{"formula": "orthorhombic Sc2Co3Au9", "sg": "Cmcm", "xc": "ML-DFT-r2SCAN", "formation energy [eV per atom]": -0.28}